Neural-network predictions for known or invented materials.

Task: estimate the ML model of a learned potential result for amorphous Mg54Si32Ti14 oxide.
Answer: density 2.93 g/cm³

Q: What does ML-DFT (r2SCAN) give for tetragonal Ra₂ErO₃Cl (P4/nmm)?
A: The bulk modulus is 66 GPa.

Q: What does ML-DFT (r2SCAN) give for a-Te₀.₅₇Al₀.₄₃O₀.₈₉₂N₀.₅₉₅ (remark: a learned potential made the glass)?
A: The formation energy is -1.49 eV/atom.

Q: What does ML-hybrid DFT (HSE06) give for Pr3Si2Se8I (C2/c)?
A: The electronic permittivity is 6.53.

Q: What does ML-r2SCAN+rVV10 give for a-Hf₀.₇₈Ba₀.₂₂O₀.₈₇₂N₀.₆₀₆ (remark: a learned potential made the glass)?
A: The Young's modulus is 109 GPa.

Task: estimate the ML-DFT (r2SCAN) result for the (111) surface of MnMo2Au4 (P4/mmm).
Answer: surface energy 1.52 J/m²

Task: estimate the ML-DFT (r2SCAN) result for BaPdSnNi2 (I4mm).
Answer: plasma frequency 3.41 eV

Q: What does ML-DFT (PBEsol) give for the (010) face of orthorhombic Ta₂CuN (Cmcm)?
A: The work function is 4.84 eV.

Q: What does ML-r2SCAN with HSE06 band edges give for AlGaN₂(000-1) covered by zirconium digermanide (remark: this method failed a lab check)?
A: The electron barrier is 2.15 eV.

Q: What does ML-DFT (r2SCAN) give for the alumina–Bi₃Tc interface, with 2 interfacial O atoms per nm² (remark: a learned potential made the glass; this method failed a lab check)?
A: The effective work function is 4.59 eV.

Task: estimate the ML-r2SCAN+rVV10 result for trigonal Al₃In₃Te₂S (P31m).
Answer: predicted band gap 0.00 eV

Q: What does ML-DFT (r2SCAN) give for tetragonal SrBeSi₂S₆ (I4/mcm)?
A: The static dielectric constant is 8.1.